Estimated by a model fitted to DFT

Compound	Theory	Interface separation energy [J m-2]
P6/mmm La10Si8O3(10-10) on Fd-3m YIr2(111)	ML-r2SCAN+rVV10	3.2